Machine-learning estimates for possibly hypothetical materials (not calculations)

formula & symmetry & theory & conduction-band spin splitting [meV] \\
\hline
Sr$_3$InRhO$_6$ & #167 & ML-r2SCAN + SOC & 0 \\
Ag$_2$SiS$_3$ & #43 & ML-r2SCAN + SOC & 0 \\
Sc2Se4IBr3 & Pnma & ML-r2SCAN + SOC & 0 \\
NaNdTi$_2$O$_6$ & #26 & ML-r2SCAN + SOC & 0 \\
SrCuScTe3 & P21/m & ML-r2SCAN + SOC & 0 \\
In2SiSeS2 & P-1 & ML-r2SCAN + SOC & 0 \\
FeSbSe & #1 & ML-r2SCAN + SOC & 15 \\
MnSbOF$_{10}$ & #65 & ML-r2SCAN + SOC & 0 \\